Task: estimate the ML-r²SCAN and r²SCAN+rVV10 result for Al2MgTe2Se2 (P1).
Answer: static dielectric constant 8

Task: estimate the ML-r²SCAN and r²SCAN+rVV10 result for Sb2P4PtS7 (P21).
Answer: static dielectric constant 14